Estimates for ideal, clean interfaces

crystal	theory	remark	work of separation [J/m²]
Pnnm PtO2(100) on F-43m ScPtSb(110)	ML-r2SCAN+rVV10	-	3.59
Fm3̄m AgBr (100) covered by P2₁/c Co₂Al₉ (001)	ML-r2SCAN+rVV10	this method failed a lab check: work of separation	1.19
Fm3̄m KF (100) covered by Pa3̄ FeS₂ (100)	ML-r2SCAN+rVV10	-	0.35
I4₁md NbAs (103) covered by Im3̄m W (100)	ML-r2SCAN+rVV10	-	3.94
Pm3̄m AuZn (100) covered by Pnma PtSi (100)	ML-r2SCAN+rVV10	-	2.76
Fm3̄m HoS (100) covered by Pm3̄m YAg (110)	ML-r2SCAN+rVV10	-	1.41
B₂O₃ (011̄1) (trigonal boria type)–Ba (110) interface	ML-r2SCAN+rVV10	this method failed a lab check: a work of adhesion's change between two substrates	0.74
Pa-3 PdSb2(110) on P21/m ZrS3(001)	ML-r2SCAN+rVV10	this method failed a lab check: work of separation	0.5
NaTaO₃ (001) (orthorhombic perovskite type)–Au (111) interface	ML-r2SCAN+rVV10	this method failed a lab check: a work of adhesion's change between two substrates	0.56
Pcca BiGaO₃ (100) covered by P4₂/mcm AgTaF₆ (001)	ML-r2SCAN+rVV10	-	0.8
P4₂/nmc Nb₄O₅ (100) covered by Fm3̄m Rh₂P (110)	ML-r2SCAN+rVV10	-	3.37
P6/mmm TaB₂ (0001) covered by I4/mmm TaNi₂ (001)	ML-r2SCAN+rVV10	-	5.33
Pnma TiB (101) covered by Im3̄m W (100)	ML-r2SCAN+rVV10	-	6.08
P6/mmm HfB₂ (101̄1) covered by Pm3̄m YbHg (110)	ML-r2SCAN+rVV10	-	2.41
I4̄2d AgAlTe₂ (110) covered by P3₁21 Te (101̄0)	ML-r2SCAN+rVV10	-	0.4
In₂O₃ (011̄2) (corundum structure)–Pt (111) interface	ML-r2SCAN+rVV10	this method failed a lab check: a work of adhesion's change between two substrates	1.76
F4̄3m NbFeSb (110) covered by P4/mbm Hf₃Ge₂ (110)	ML-r2SCAN+rVV10	this method failed a lab check: work of separation	3.47
Fm-3m Rh(111) on Fd-3m LaRu2(110)	ML-r2SCAN+rVV10	-	4.2
P4/mmm CuAu (110) covered by Im3̄m V (110)	ML-r2SCAN+rVV10	-	3.81
Pm3̄m Na₃OCl (100) covered by Pa3̄ RuTe₂ (100)	ML-r2SCAN+rVV10	-	0.77
I4/mcm W₂B (211) covered by P4/mmm SrNb₄O₆ (001)	ML-r2SCAN+rVV10	-	1.84
Pm-3n Cr3Si(100) on Fm-3m Pd(100)	ML-r2SCAN+rVV10	-	4.64
P1̄ HfZrO₄ (001) [baddeleyite (001)] covered by Cmcm Gd₃NbO₇ (010)	ML-r2SCAN+rVV10	-	1.95
Fm3̄m Au (111) covered by Fm3̄m CoSi₂ (110)	ML-r2SCAN+rVV10	-	2.63
Cccm SrGa₂Te₄ (110) covered by P6₃/mmc TaS₂ (0001)	ML-r2SCAN+rVV10	this method failed a lab check: work of separation	0.39
P6₃/mmc Al₅C₃N (0001) covered by P3̄m1 MgBr₂ (0001)	ML-r2SCAN+rVV10	-	0.27
Cc Cu₂SnS₃ (010) covered by Pm3̄m LaMg (110)	ML-r2SCAN+rVV10	this method failed a lab check: work of separation	2.41
Ccce AuSn4(010) on Fm-3m NbN(100)	ML-r2SCAN+rVV10	-	1.08
Fm3̄m Ag (110) covered by Cmcm V₂B₃ (111)	ML-r2SCAN+rVV10	-	2.23
Pm3̄m ThRh₃ (111) covered by P4̄2₁c Pd₄Se (100)	ML-r2SCAN+rVV10	-	3.73
Fm3̄m CoSi₂ (111) covered by P4/mmm MnPd (110)	ML-r2SCAN+rVV10	-	3.17
P4/mbm Mo₃B₂ (100) covered by Pm3̄n V₃Si (110)	ML-r2SCAN+rVV10	-	5.8